## Ba6Be6S3N10 (No. 15)
ML-r²SCAN+rVV10 results
average speed of sound: 3.28 km/s

## Ta3V14CuNi7Ir7 (P4/mmm)
ML-r2SCAN meta-GGA results
average speed of sound: 3.29 km/s

## Sc2Ir4Au15 (Fddd)
ML-r2SCAN meta-GGA results
average speed of sound: 1.58 km/s

## CaY2Zn2 (No. 63)
ML-r2SCAN meta-GGA results
average speed of sound: 2.80 km/s

## NiOsSb4 (No. 14)
ML-r2SCAN meta-GGA results
average speed of sound: 3.08 km/s

## Hf2C (P-3m1)
ML-r2SCAN meta-GGA results
average speed of sound: 2.59 km/s

## Zr2Ti3Ir (R-3m)
ML-r2SCAN meta-GGA results
average speed of sound: 2.95 km/s

## Sc3In10AgPd4 (P4mm)
ML-r2SCAN meta-GGA results
average speed of sound: 2.31 km/s

## Sr8BiSb5 (I-4)
ML-r²SCAN+rVV10 results
average speed of sound: 2.09 km/s

## Y2HfPO6 (R3)
ML-r²SCAN+U results
average speed of sound: 3.07 km/s

## Y2IrPtGa4 (Amm2)
ML-r2SCAN meta-GGA results
average speed of sound: 2.54 km/s

## MnPd4Zr (No. 85)
ML-r2SCAN meta-GGA results
average speed of sound: 2.54 km/s